| Crystal | Space group | Case | Theory | Remark | Result |
|---|---|---|---|---|---|
| Ca2Si2As3P | C2 | - | ML-r2SCAN meta-GGA | - | r2SCAN electronic dielectric constant 9.1 |
| amorphous Si77Al17Fe6 oxide | - | - | ML-r2SCAN+rVV10 | a learned potential made the glass | material density 2.39 g/cm3 |
| Al₄Te₃SeF₄ (010) | #65 | - | ML-DFT (PBEsol) | - | IP 6.01 eV |
| Ga₃In₂Na₃Rb₂I₁₈ | #1 | - | ML-HSE06 hybrid DFT | - | estimated VBM–CBM gap 2.73 eV |
| MnLiP | #55 | - | ML-r2SCAN and r2SCAN+rVV10 | - | static dielectric constant ε_0 15.0 |
| single-layer molybdenum diselenide contacted by copper(111) | - | - | ML-r2SCAN+rVV10 with HSE06 band edges | this method failed a lab check | Schottky barrier Φ_n 0.60 eV |
| Mg2PN3 | Cmc21 | - | ML-r2SCAN+rVV10 | - | estimated VBM–CBM gap 4.38 eV |
| Ir₂Zr (213̄1) | #191 | - | ML-r2SCAN+rVV10 | - | specific surface energy 2.63 J m-2 |
| silicon(001) covered by pentatungsten trisilicide | - | - | ML-r2SCAN with HSE06 band edges | this method failed a lab check | Schottky barrier Φ_n 0.59 eV |
| CaTh4Cd3As8 | R-3m | - | ML-r2SCAN+rVV10 | - | conduction-band effective mass 0.45 m₀ |
| SiO₂/HfO₂ (amorphous, oxide dipole layer with Sc/Lu = 75/25) | - | - | ML-r2SCAN meta-GGA | a learned potential made the glass; this method failed a lab check; the HfO2 is largely crystalline | ΔVt -0.145 V |
| ScPdAl | P4/mmm | - | ML-r2SCAN meta-GGA | - | intrinsic resistivity at 300 K 20.8 micro-ohm cm |
| C₁₄H₁₃BrN₂PdS (001) | #2 | - | ML-r2SCAN+rVV10 | - | specific surface energy 0.10 J m-2 |
| Na4Zr2S11 | C2 | (100) surface | ML-r2SCAN meta-GGA | - | specific surface energy 0.20 J m-2 |
| Cr₂GdAg₂RbO₈ | #5 | - | ML-r2SCAN+U | - | effective mass (holes) 3.06 m₀ |
| AlInAuCa (201) | #12 | - | ML-DFT (PBEsol) | - | electron work function 3.37 eV |
| Co host with K solute at T = 500 K | - | - | ML-r2SCAN meta-GGA | - | free energy of grain boundary segregation -1.89 eV |
| SrAg₂GeSe₂S₂ | #5 | - | ML-r2SCAN meta-GGA | - | ε_∞ 6.67 |
| aluminum arsenate (011̄2) (P3₁21)/SrSi₆N₈(100) (Imm2) heterostructure | - | - | ML-r2SCAN+rVV10 with HSE06 band edges | - | valence-band edge of AlAsO₄ above that of SrSi₆N₈ -2.53 eV |
| amorphous Y56Nb25Al13La6 oxide | - | - | ML-r2SCAN with HSE06's shift | a learned potential made the glass; this method failed a lab check | estimated Tauc gap 4.62 eV |
| melt-quenched amorphous TeGeOx (Te:Ge = 85:15) | - | - | ML-r2SCAN+rVV10 | a learned potential made the glass | energy of formation -1.19 eV atom⁻¹ |
| P-3m1 Sc2C(0001) on Im-3m Ta(100) | - | - | ML-r2SCAN+rVV10 | this method failed a lab check | work of separation per unit area 2.84 J m-2 |
| melt-quenched amorphous In₀.₅₂Al₀.₂₆Nb₀.₂₂O₁.₇₂ | - | - | ML-r2SCAN+rVV10 | a learned potential made the glass | energy of formation -2.44 eV atom⁻¹ |
| Ag(NH3)Br | P21/m | (001) surface | ML-r2SCAN+rVV10 | - | specific surface energy 0.23 J m-2 |
| TeRu₃ | #7 | - | ML-r2SCAN meta-GGA | - | estimated VBM–CBM gap 0.00 eV |
| SnHfSrS₅ (110) | #74 | - | ML-r2SCAN meta-GGA | - | specific surface energy 0.38 J m-2 |
| melt-quenched amorphous S₀.₅Si₀.₂Se₀.₁₉As₀.₁₁ | - | - | ML-r2SCAN+rVV10 | a learned potential made the glass | energy of formation -0.36 eV atom⁻¹ |
| LiFeGeO4 | R3 | - | ML-r2SCAN+U | - | average linear thermal expansion coefficient at 300 K 5.5 ppm/K |
| Al₃RuY₃Ge₂ (101̄1) | #189 | - | ML-r2SCAN meta-GGA | - | electron work function 3.41 eV |
| silicon(001) covered by TiIr₃ | - | - | ML-r2SCAN with HSE06 band edges | this method failed a lab check | Schottky barrier Φ_n 0.55 eV |
| Ti3Se | I-4 | - | ML-r2SCAN meta-GGA | - | plasma frequency 1.32 eV |
| YCS | Pnma | (101) surface, from the bulk band edges | ML-HSE06 hybrid DFT | - | IP 5.98 eV |